Surrogate-model predictions

According to ML-r²SCAN, quasi-harmonic to first order, NbNiGa (F-43m, No. 216) has an αV/3 at 300 K (r2SCAN) of 7.2 ×10⁻⁶ K⁻¹. According to ML-r²SCAN with HSE06 band edges, Mn on Zn's site in Zn3WN4 (Pmn21) (remark: further charges may be stable) has a charge-state transition level (-/0) referenced to the VBM of 3.60 eV. According to ML-DFT (r2SCAN), Ni21Sn2As6 (Fm-3m, No. 225) has a rigidity modulus of 56 GPa. At the ML-DFT (r2SCAN) level, Sr8Zr2V19Fe14Ni7Sn5Sb16S8 (Imm2, No. 44) shows an E_form of -0.64 eV per atom. At the ML-r²SCAN+rVV10 level, the Ti2CCl2–1L MoSSe (Se side down) interface shows an unrelaxed W_sep of 0.29 J m⁻². According to ML-r²SCAN+U, Ni3Ge3V2O12 (C2/m, No. 12) has an electron band mass of 16.2 m₀. According to ML-r²SCAN+rVV10, the hexagonal C(0001)/tetragonal Tb2O2Te(102) interface (remark: this method failed a lab check) has a work of separation of 0.43 J m⁻². According to ML-DFT (r2SCAN), NdPd2Sn (Pnma, No. 62) has a rigidity modulus of 31.3 GPa. At the ML-r²SCAN+rVV10 level, LiLa2AgSn2S6 (P3221) (at 300 K) shows an isotopically pure κph of 0.62 W/(m·K). At the ML-r²SCAN+rVV10 level, the trigonal SrMg2N2(0001)/cubic BaNbO3(100) interface (remark: this method failed a lab check) shows a work of separation of 2.38 J m⁻². At the ML-DFT (r2SCAN) level, Ir4PtInSi (P4/mmm, No. 123) shows a rigidity modulus of 108 GPa. At the ML-r²SCAN+rVV10 with HSE06 band edges level, a rhombohedral RbTbS2(10-14)/α-BiNbO4(010) junction (remark: 4f levels left out) shows a valence band discontinuity ΔEv (positive if higher in RbTbS2) of 1.36 eV. According to ML-DFT (r2SCAN), the (110) surface of MnCo (Pm-3m) has a N adsorption energy (r2SCAN) of -1.25 eV. At the ML-r²SCAN+U level, RhInTeO6 (R-3) (at 300 K) shows an isotopically pure κph of 18.0 W/(m·K). At the ML-DFT (r2SCAN) level, the Na2GaNiSn2P2 (100) surface (P4/mbm, No. 127) shows an electron work function of 3.65 eV. At the ML-r²SCAN+rVV10 level, the orthorhombic LaInO3(100)/rhombohedral KNdTe2(10-14) interface (remark: this method failed a lab check) shows a work of separation of 0.87 J m⁻². According to ML-r²SCAN+rVV10 with HSE06 band edges, a hexagonal Zr(0001) contact on orthorhombic PtO2(010) (remark: this method failed a lab check) has an n-type SBH of 0.81 eV. At the ML-DFT (r2SCAN) level, PbS2ScO6 (R3) shows a predicted band gap Eg of 3.45 eV. According to ML-DFT (r2SCAN), Al55Mg45 metallic glass (at.%) (remark: a learned potential made the glass) has a formation energy of -0.01 eV per atom. At the ML-r²SCAN+rVV10 level, the trigonal SrMg2N2(0001)/rhombohedral Al2O3(0001) interface, fit 2 (remark: this method failed a lab check) shows a work of separation of 2.24 J m⁻². At the ML-DFT (r2SCAN) level, amorphous Al35Hf34Ta31 oxide (remark: a learned potential made the glass) shows a static dielectric constant ε0 of 15.0. According to ML-r²SCAN+D3, amorphous As52Ge4Se44 (remark: a learned potential made the glass) has a formation energy of 0.00 eV per atom. At the ML-r²SCAN+rVV10 level, BaLaAgSe3 (Pnma) (remark: without LO-TO splitting) shows a highest optical phonon frequency at Γ of 182 cm-1. According to ML-r²SCAN with HSE06 band edges, ZnO(000-1) contacted by PdIn (remark: this method failed a lab check) has an n-type SBH of 0.43 eV. At the ML-DFT (r2SCAN) level, a Mg3Pt/Al2O3 gate stack (remark: a learned potential made the glass) shows a rigid work of separation of 1.70 J m⁻². At the ML-r²SCAN with hybrid band edges level, amorphous HoPO4 on GaN (remark: a learned potential made the glass; this method failed a lab check; 4f levels left out) shows a conduction-band offset ΔEc (barrier for electrons) of 3.52 eV. According to ML-DFT (r2SCAN), Ba5Al4TeO14 (P4/mnc, No. 128) has an E_form of -2.91 eV per atom. According to ML-DFT (r2SCAN), the CaAgZn4 (110) surface (F-43m, No. 216) has an electron work function of 3.70 eV. At the ML-DFT (r2SCAN) level, the BeNi2O4 (001) surface (I4_1/amd, No. 141) shows an E_vac − E_VBM of 5.82 eV. At the ML-hybrid DFT (HSE06) level, a nickel atom occupying a zinc lattice site (NiZn) in ordered ZnGe0.5Si0.5N2 (I-4, No. 82) (remark: further charges may be stable) shows a charge-state transition level (-/0) referenced to the VBM of 3.25 eV. At the ML-DFT (r2SCAN) level, Re3Se4F (P-1, No. 2) shows an electron band mass of 1.59 m₀. At the ML-PBEsol + SOC level, Ba2MnIn2Pt7 (P4mm, No. 99) shows a ρ(300 K) of 29.6 μΩ-cm.